This document contains no calculations or measurements, only machine-learned estimates of what each named method would give. Some random noise has been added.

With the ML-predicted DFT-r2SCAN functional, the best-site segregation energy (interface minus semiconductor interior) for substitutional phosphorus on the Si site at the plane of contact between Tm and SiGe(100) (remark: an idealized interface) works out to about -2.1 eV.
ML-predicted DFT-r2SCAN dopant segregation energy for an interstitial zinc atom at the CoSi2 (fluorite type)/Si(110) interface (remark: an idealized interface): -1.92 eV.
Property: segregation energy per atom (most stable interface position minus a position inside the semiconductor); system: a single scandium interstitial placed at the Pt-on-Ge(111) interface (remark: an idealized interface); ML-predicted DFT-r2SCAN value: -3.1 eV.
For one hydrogen atom in an interstitial position placed at the Zn (hcp)-on-Si(100) interface (remark: an idealized interface), ML-predicted DFT-r2SCAN gives the segregation energy (final minus initial energy as the dopant leaves the semiconductor interior for the best interface site) as -1.1 eV.
Q: What is the ML-predicted DFT-r2SCAN interface segregation energy (lowest-energy interface site minus semiconductor bulk site) for the Zn_i defect located at the Ge(111)/Tl boundary (remark: an idealized interface)? A: -1.3 eV.
The ML-predicted DFT-r2SCAN prediction for the bulk-to-interface transfer energy (dopant energy at the best interface site minus that in the semiconductor) of an extra carbon atom between lattice sites at the junction of NiB and Si(100) (remark: an idealized interface) is -1.8 eV.
With ML-predicted DFT-r2SCAN, the energy of segregation (dopant at the optimal interface site minus dopant in the semiconductor) for an interface between NbGe2 and Si(111) containing an interstitial nickel atom (remark: an idealized interface) is about -1.8 eV.
The ML-predicted DFT-r2SCAN value of the solute segregation energy (energy with the dopant at its preferred interface site less that with it in the semiconductor) for substitutional antimony placed at the amorphous PrYO3-on-Ge(100) interface (remark: an idealized interface; a learned potential made the glass) is -0.38 eV.
The short answer is that the ML-predicted DFT-r2SCAN bulk-to-interface segregation energy for one vanadium atom in an interstitial position at the Si(111) face beneath a layer of Hf5Ge3 (Mn5Si3 type) (remark: an idealized interface) is -2.0 eV.
The ML-predicted DFT-r2SCAN number for the segregation energy of bismuth on the Si sublattice at an interface site in the amorphous Tm0.7Al0.3O0.91N0.39/SiGe3(001) stack (remark: an idealized interface; a learned potential made the glass) is -1.74 eV.
With exchange and correlation described by ML-predicted DFT-r2SCAN, the segregation energy (final minus initial energy as the dopant leaves the semiconductor interior for the best interface site) for interstitial chlorine at the interface of V3Pd on Si(111) (remark: an idealized interface) is -4.0 eV.
We report the ML-predicted DFT-r2SCAN interface segregation energy for a single sodium interstitial at the plane of contact between Hf3Si2 and Ge(111) (remark: an idealized interface) as about -1.8 eV.
The table lists the ML-predicted DFT-r2SCAN segregation energy per dopant atom for the Ir2Si/Ge(111) heterointerface hosting boron substituting for Ge (remark: an idealized interface) as -0.9 eV.
For the amorphous Sc2O3/Si3Ge(001) heterointerface hosting tantalum at an interstitial site (remark: an idealized interface; a learned potential made the glass), the interfacial segregation energy (energy at the preferred interface site, taking the semiconductor interior as zero) at the ML-predicted DFT-r2SCAN level of theory is -2.5 eV.
If you need the interface segregation energy for bismuth on a host lattice site located at the Si(100)/amorphous Al0.6Ti0.4O1.7 boundary (remark: an idealized interface; a learned potential made the glass), ML-predicted DFT-r2SCAN gives about -0.57 eV.
ML-predicted DFT-r2SCAN best-site segregation energy (interface minus semiconductor interior) for tellurium substituting for Si at the interface of Si(100) with an overlayer of Na (remark: an idealized interface): -3.6 eV.
Applied to the zirconium interstitial where Ta2Ni meets Si(100) (remark: an idealized interface), ML-predicted DFT-r2SCAN gives the segregation energy as -2.3 eV.
The short answer is that the ML-predicted DFT-r2SCAN energy of segregation (dopant at the optimal interface site minus dopant in the semiconductor) for the C_i defect at the interface of Si(111) with an overlayer of Zr5Ge3 (Mn5Si3 type) (remark: an idealized interface) is -2.5 eV.
